# Values estimated by a neural network for known or invented materials (not calculations)

the (001) PbCs₄O₄ surface (P2₁/c, No. 14) was studied in ML-r2SCAN, where its ionization potential equals 3.07 eV.
The (102) surface of Sr2BeSbAs (I4122) was studied in ML-r²SCAN+rVV10, where its ionization potential equals 3.53 eV.
Within ML-r2SCAN, the (111) ZrTh₃O₈ surface (Pm-3m, No. 221) is found to have an ionization potential of 6.23 eV.
Within ML-r2SCAN, the (10-1) CrSc₇Ca₃O₁₅ surface (C2, No. 5) is found to have an ionization potential of 4.13 eV.
the (0001) nickel(II) titanate surface (R-3, No. 148) was studied in ML-r2SCAN, where its ionization potential equals 5.49 eV.
Within ML-r²SCAN+D4, the (101) surface of Cs3AgTe (P4/nmm) is found to have an ionization potential of 2.70 eV.
the (102) Sn₂CuCoZr₂ surface (I-42d, No. 122) was studied in ML-r²SCAN+rVV10, where its ionization potential equals 4.20 eV.
the (001) Mn₉Co₄O₂₆ surface (C2/c, No. 15) was studied in ML-r²SCAN+rVV10, where its ionization potential equals 7.12 eV.
Within ML-r2SCAN, the (111) CoLa₂CO₆ surface (P2₁/c, No. 14) is found to have an ionization potential of 4.70 eV.
Within ML-r2SCAN, the (110) surface of MgAl6GeAs8 (F-43m) is found to have an ionization potential of 5.37 eV.
Within ML-r²SCAN+rVV10, the (11-1) BiLaCaSrO₆ surface (P2₁, No. 4) is found to have an ionization potential of 4.98 eV.
the (130) Ca₃S₂O₁₂Se surface (Pnma, No. 62) was studied in ML-r2SCAN, where its ionization potential equals 7.25 eV.